Estimated by a model fitted to DFT

At the ML-HSE level, Na on B's site next to Zr on B's site in BN in F-43m shows a binding energy (positive if they attract) (Na_B(0) + Zr_B(+1) → Na_B–Zr_B(+1)) of 1.43 eV.
According to surrogate HSE, the (Ni<sub>Si</sub> + Na<sub>i</sub>) complex in 4H-SiC has a binding energy (positive if they attract) (Ni_Si(0) + Na_i(+1) → Ni_Si–Na_i(+1)) of 0.35 eV.